These calculated values have been blurred a little, so none is exact

formula & space group & case & method & remark & result \\
\hline
alpha-quartz silica & P3$_{2}$21 & vacancy–zirconium defect pair ($\mathrm{Vac_{Si}}$–$\mathrm{Zr_{Si}}$) & approximate HSE06 & Zr_Si–v_Si(-2) can rearrange into a lower defect; Zr_Si–v_Si(-2) may not be converged; Zr_Si–v_Si(-4) can rearrange into a lower defect; Zr_Si–v_Si(-4) has rearranged away from the named sites; Zr_Si–v_Si(-4) may not be converged; Zr_Si–v_Si can rearrange into a lower defect & transition level below conduction band (-2/-4) 1.9 eV \\
monoclinic ZrO2 & P21/c & Ta on Zr's site next to a vacancy of Zr & approximate HSE06 & the host may rearrange around Ta_Zr–v_Zr(0) & transition level below conduction band (0/-3) 3.56 eV \\
sapphire (alumina) & - & gallium–calcium defect pair ($\mathrm{Ga_{Al}}$–$\mathrm{Ca_{Al}}$) & approximate HSE06 & - & transition level below conduction band (+2/+1) 7.62 eV \\
4H-SiC & P63mc & Ge on Si's site next to Si on C's site & approximate HSE06 & Ge_Si–Si_C(+1) can rearrange into a lower defect; Ge_Si–Si_C(0) can rearrange into a lower defect & transition level below conduction band (+1/0) 3.46 eV \\
m-hafnium oxide & - & nitrogen–barium defect pair ($\mathrm{N_{O}}$–$\mathrm{Ba_{Hf}}$) & approximate HSE06 & Ba_Hf–N_O(+4) may not be converged; the host may rearrange around Ba_Hf–N_O(+3); the host may rearrange around Ba_Hf–N_O(+4) & transition level below conduction band (+4/+3) 5.1 eV \\
2H-tungsten disulfide & - & nitrogen–molybdenum defect pair ($\mathrm{N_{S}}$–$\mathrm{Mo_{W}}$) & approximate HSE06 & - & transition level below conduction band (0/-1) 1.43 eV \\
wurtzite AlN & P63mc & Sn on Al's site & approximate HSE06 & - & transition level below conduction band (+1/-1) 1.13 eV \\
monoclinic HZO & Pc & titanium–strontium defect pair ($\mathrm{Ti_{Hf}}$–$\mathrm{Sr_{Hf}}$), ordered mixed crystal & approximate HSE06 & the host may rearrange around Sr_Hf–Ti_Hf(0) & transition level below conduction band (0/-2) 4.63 eV \\
silicon & - & gallium–gold defect pair ($\mathrm{Ga_{Si}}$–$\mathrm{Au_{Si}}$) & approximate HSE06 & at or just beyond a band edge in HSE06 & transition level below conduction band (+2/+1) 1.38 eV \\